ML-r²SCAN+U gives orthorhombic CuMgAuO4 in Imma an electron DOS effective mass of 4 m_0. ML-r²SCAN predicts that orthorhombic Hf4Ir3Pb in Pmm2 has an electronic density of states at the Fermi level N(E_F) of 0.59 per eV per atom. ML-r²SCAN+U and HSE06 gives hexagonal NaScO2 in P6_3/mmc an absolute infrared intensity of the most intense band of 2153 km/mol. ML-r²SCAN gives tetragonal Pt3GaAl2 in P4/mmm an imaginary part of the interband dielectric function at 3 eV of 11. ML-r²SCAN gives DyCa2Ga6 in P-62m an imaginary part of the interband dielectric function at 0.5 eV of 30. ML-r²SCAN predicts that hexagonal BaSrRuS3 in P6_3/mmc has a m_h* (ab plane) of 2.2 m_0. ML-r²SCAN predicts that tetragonal BaGa8 in I4/mmm has a volume-specific absorption cross-section σ_abs/V of a small sphere in H₂O (400–700 nm) of 6.9 μm²/μm³. ML-r²SCAN gives orthorhombic W2MoMn3B4 in Amm2 a second-order elastic constant C33 of 503 GPa. ML-r²SCAN gives KBa3Ga2Si6Au12 in P-43m a DOS at E_F of 0.33 per eV per atom. ML-r²SCAN gives monoclinic Y3Zr10Ti2N5 in P2_1/m a magnetic moment of 0.00 μB/atom. ML-r²SCAN gives monoclinic La2Rh2Ge in C2/c a phonon free energy at 50 K of 18 meV atom⁻¹. ML-r²SCAN gives Sc2Mg2CoAgSr2 in P-4m2 a mean sound velocity v_m of 2.4 km/s. ML-r²SCAN predicts that Ba7TaZn3F25 in P1 has a hole Fröhlich coupling constant of 24. ML-r²SCAN, against HSE06's band edges predicts that Ca_Al in monoclinic BaAl4O7 in C2/c has a min(E_T − E_V, E_C − E_T) for the deepest defect level of 1.6 eV. ML-r²SCAN predicts that tetragonal BiHfMnO6 in P-4m2 has a maximum plasma energy ħω_p of 1.0 eV. ML-r²SCAN gives tetragonal Al4CoSb2 in I4/mcm a r.m.s. Fermi speed of 4.5 ×10⁵ m/s.